# ML estimates for real and hypothetical materials

Calculations on Hf2Al3Ge3 in P-4m2 with ML-r2SCAN meta-GGA yield a bulk modulus of 112 GPa.